Estimates, from a fitted model

ML-estimated band gap [eV]
GdGaH6 (R-3m) is 3.0
EuTe0.9993Cl0.0007 is 2.2
Na2PdCl3.96O0.04 is 1.8
K2SrV0.94As0.06Bi5O12 is 2.8
KSrNd5O9 is 4.8
K2ZnCl2.84Br1.16 is 5.4
Ba3Bi2Te0.97S0.03O9 is 2.3
Ba0.95Sr0.05WF6 is 2.5
Ba2MnAg1.86Se0.8Te1.2O2 is 1.1
Sr1.96Ca0.04NiTeO6 is 3.8
Ti0.3Si0.7O2 is 4.2
La2SiO4(CN2) is 5.2
Ba4Ti2IrO10 is 1.5
Ba2Ga6O11 is 4.5
Rb1.68K0.32Pb3C3O9F2 is 4.3
Rb3PSe3 is 2.7
RbPbI2.67F0.33 (Pnma, no. 62) is 2.0
SmAg(PSe3)2 is 1.8
Nd0.4O12W3Y1.6 is 4.1
EuSr2Sb2Se4F4 is 1.8
Sn0.96Ge0.04I2 is 2.3
Se3H9N is 3.2
ScPNb2O5 is 1.3
CrCo(BiO3)2 is 1.6
RbSnCl0.5Br2.5 is 2.4
Ga4O0.2Cu1.8Te7 is 1.0
S0.94Te0.06 is 2.4
CuBi(PS3)2 is 1.5
RuEuO3 (Pnma, no. 62) is 0.77
O0.04N0.96 is 6.4
Ba2FeCu2(FN)2 is 1.4
Cs0.5Rb0.5InSn2Se6 is 1.8